* non-crystalline Ba0.76Mg0.1Ge0.08Si0.06O1.14: ML-DFT-r2SCAN (remark: a learned potential made the glass) ε(0) 16.4
* non-crystalline Hf0.67Al0.18Zr0.11Si0.04O1.91: ML-DFT-r2SCAN (remark: a learned potential made the glass) ε(0) 17.2
* non-crystalline Ge26S28Se37Te9: ML-DFT-r2SCAN (remark: a learned potential made the glass) ε(0) 7.7
* non-crystalline Ga0.39Zn0.31Ge0.23Si0.07O1.495: ML-DFT-r2SCAN (remark: a learned potential made the glass) ε(0) 10.3